Machine-learning estimates, not calculations

- Zr₅Ge₃(101̄0)/Mo₂GaC(0001): surrogate r2SCAN+rVV10 work of separation W_sep 4.64 J/m^2
- Sb(0001) on MoB(112) (α-MoB structure): surrogate r2SCAN+rVV10 (remark: this method has passed no lab check, and failed one on pairs that react) work of separation W_sep 1.25 J/m^2
- interface between K(110) and BaWO₄(101) (scheelite type): surrogate r2SCAN+rVV10 (remark: this method failed a lab check: a work of adhesion's change between two substrates) work of separation W_sep 0.63 J/m^2
- TiRu(110)/InGaSb₂(001) [zincblende (100)]: surrogate r2SCAN+rVV10 (remark: this method failed a lab check: work of separation) work of separation W_sep 2.4 J/m^2